Surrogate-model predictions (not calculations):

Ag₇Ga₇As₄S₁₀O₇ (P1̄), Vac(O) by ML-DD-RSH-CAM (remark: further charges may be stable) -> acceptor ionization energy (0/-1) 1.9 eV
Ca2Ti3O8 (C2/m), Al on Ti's site by ML-HSE06 (remark: further charges may be stable) -> acceptor ionization energy (0/-1) 0.9 eV
Zr₂La₃BaO₉ (P1̄), Mn(Zr) by ML-HSE06 (remark: further charges may be stable) -> acceptor ionization energy (0/-1) 0.4 eV
GeSiSe₄ (I4̄), Se(Ge) by ML-HSE06 (remark: further charges may be stable) -> acceptor ionization energy (0/-1) 1.8 eV
ULi₂F₈ (I4/mmm), Vac(Li) by ML-HSE06 (remark: further charges may be stable) -> acceptor ionization energy (0/-1) 1.1 eV
Y₄Si₂O₇S₃ (I4₁/amd), Fe(Y) by ML-HSE06 (remark: further charges may be stable) -> acceptor ionization energy (0/-1) 0.9 eV
BiScTe₃ (Pnma), Te(Bi) by ML-HSE06 (remark: further charges may be stable) -> acceptor ionization energy (0/-1) 0.7 eV
Ba₄Ge₃SnO₁₂ (P1̄), Be(Ba) by ML-r²SCAN with HSE06 band edges (remark: further charges may be stable) -> acceptor ionization energy (0/-1) 4.4 eV